# Estimates from a network trained on simulations for materials that may not exist (not calculations)

We ran ML-r²SCAN+rVV10 on V3SBr6I (space group P3m1) and found that its distance to the next valence band is 0.01 eV.

We ran ML-r²SCAN+rVV10 on Tl2CaSnI6 (space group R3) and found that its distance to the next valence band is 0.53 eV.

When In2Ag2Se3S (space group C2) is calculated with ML-r²SCAN+rVV10, the distance to the next valence band is 0.07 eV.

We ran ML-r²SCAN+rVV10 on Bi2AgO3F (space group P2_1/m) and found that its distance to the next valence band is 0.36 eV.

When ScNa2AsS4 (space group P2/m) is calculated with ML-r2SCAN, the distance to the next valence band is 0.84 eV.

We ran ML-r²SCAN+rVV10 on Fr4HI2Cl (space group P2/m) and found that its distance to the next valence band is 1.17 eV.

We ran ML-r²SCAN+rVV10 on AlKCs2P2 (space group Ibam) and found that its distance to the next valence band is 0.30 eV.

When FeHF6 (space group C2) is calculated with ML-r²SCAN+rVV10, the distance to the next valence band is 0.03 eV.

We ran ML-r²SCAN+rVV10 on TiMgTm2O6 (space group P2_1/c) and found that its distance to the next valence band is 0.00 eV.

We ran ML-r²SCAN+rVV10 on Cd2Rb2KCl7 (space group I4/mmm) and found that its distance to the next valence band is 0.00 eV.

We ran ML-r2SCAN on CdCs2Cl2F2 (space group I4/mmm) and found that its distance to the next valence band is 0.01 eV.

When HfAg2As2O6 (space group C2/m) is calculated with ML-r2SCAN, the distance to the next valence band is 0.65 eV.

When C18H10Br2N2O2Se (space group C2/c) is calculated with ML-r²SCAN+rVV10, the distance to the next valence band is 0.00 eV.

When Sn2Sc2Ge3O13 (space group Fd-3m) is calculated with ML-r²SCAN+rVV10, the distance to the next valence band is 0.00 eV.

We ran ML-r2SCAN on Cd3ZnMg2S6 (space group P-4m2) and found that its distance to the next valence band is 0.00 eV.

When Li9Cs2Br6Cl5 (space group P422) is calculated with ML-r²SCAN+rVV10, the distance to the next valence band is 0.01 eV.

We ran ML-r²SCAN+rVV10 on Cs4IF3 (space group Cmmm) and found that its distance to the next valence band is 0.01 eV.

We ran ML-r2SCAN on In2Sb4BrClO8 (space group P4/mmm) and found that its distance to the next valence band is 0.17 eV.

When NiSn2Br6 (space group Cm) is calculated with ML-r²SCAN+rVV10, the distance to the next valence band is 0.18 eV.

When GeBi2Te3S2 (space group I2_12_12_1) is calculated with ML-r²SCAN+rVV10, the distance to the next valence band is 0.24 eV.

When BaAgSeF (space group P4/nmm) is calculated with ML-r2SCAN, the distance to the next valence band is 0.00 eV.

When Hg3Ge20Si3 (space group Pm-3n) is calculated with ML-r2SCAN, the distance to the next valence band is 0.00 eV.

We ran ML-r²SCAN+rVV10 on C11H14N2OS (space group P2_1/c) and found that its distance to the next valence band is 0.00 eV.

We ran ML-r²SCAN+rVV10 on Cs4FI2Br (space group P2/m) and found that its distance to the next valence band is 0.00 eV.